Estimated by a model fitted to DFT

ML-r2SCAN+rVV10 run on Tm(10-11)/CsICl2(10-11) junction (remark: this method failed a lab check: work of separation) finished: W_sep = 2.8 J/m^2
ML-r2SCAN+rVV10 run on Sc2C(01-11)/CoPt(001) junction finished: W_sep = 3.7 J/m^2
ML-r2SCAN+rVV10 run on Immm Na2PtO2(001) on Fm-3m BaF2(110) finished: W_sep = 1.2 J/m^2
ML-r2SCAN+rVV10 run on TaN(10-11) [P-6m2]/hexagonal BN(0001) junction (remark: this method failed a lab check: work of separation) finished: W_sep = 1 J/m^2
ML-r2SCAN+rVV10 run on P63/mmc Tc(0001) on C2/m Al2O3(100) (remark: this method failed a lab check: work of separation) finished: W_sep = 1 J/m^2
ML-r2SCAN+rVV10 run on Ca2AsI(0001)/KLaO2(0001) junction finished: W_sep = 0.2 J/m^2
ML-r2SCAN+rVV10 run on HfRu(100)/CoSi2(111) junction finished: W_sep = 4.7 J/m^2
ML-r2SCAN+rVV10 run on CuAu(001)/Ca4As2O(101) junction (remark: this method failed a lab check: work of separation) finished: W_sep = 2 J/m^2
ML-r2SCAN+rVV10 run on Ca(001)/CeO2(110) (remark: this method failed a lab check: a work of adhesion's change between two substrates) finished: W_sep = 2.2 J/m^2
ML-r2SCAN+rVV10 run on cubic CdSe(110)/AlNbO4(110) junction finished: W_sep = 0.7 J/m^2
ML-r2SCAN+rVV10 run on CsAgO(100)/BaTe2(101) junction finished: W_sep = 0.6 J/m^2
ML-r2SCAN+rVV10 run on I4/mcm V5Si3(100) on Fm-3m ErAs(100) finished: W_sep = 2.4 J/m^2
ML-r2SCAN+rVV10 run on P63/mmc TiSe(10-10) on P63/mmc Os(10-10) finished: W_sep = 3.2 J/m^2
ML-r2SCAN+rVV10 run on Ti2C(111)/TbHg(111) junction finished: W_sep = 3.2 J/m^2
ML-r2SCAN+rVV10 run on NaYS2(10-14)/ZnSe(110) junction finished: W_sep = 0.6 J/m^2
ML-r2SCAN+rVV10 run on P6/mmm LaCu2(10-11) on P4/mmm TiAl(101) finished: W_sep = 2.5 J/m^2